# Machine-learning estimates for known or invented materials (not first-principles results)

In₇Ni₆Ba₈(100) (C2/c) by ML-r²SCAN => E_vac − EF 2.35 eV